Estimated by a model fitted to DFT

Si [Fd-3m], interstitially diffusing As [0], diamond-cubic by surrogate HSE06 → diffusion barrier 0.31 eV
ferroelectric orthorhombic HfO2, P on O's site next to interstitial Li by estimated HSE06 (remark: shallow levels aren't counted) → energy of the 0/-2 transition below the conduction band bottom 0.52 eV
monoclinic ZrO2, Sc on Zr's site next to interstitial Co by surrogate HSE06 → stabilization energy of the pair in Sc_Zr(-1) + Co_i(+3) → Sc_Zr–Co_i(+2) 1.08 eV
4H-SiC, nearest-neighbor pair of interstitial Cl and Cl on the C site by ML-HSE06 (remark: shallow levels aren't counted) → +2/+1 thermodynamic level (from VBM) 2.27 eV
α-Al2O3, vacancy on the O sublattice in the first coordination shell of Sn at a site normally held by Al by ML-HSE06 → pair binding energy at total charge -2 2.45 eV
monoclinic Ga2O3, Ge on Ga's site next to interstitial C by surrogate HSE06 → binding energy (positive if they attract) (Ge_Ga(+1) + C_i(0) → Ge_Ga–C_i(+1)) 0.16 eV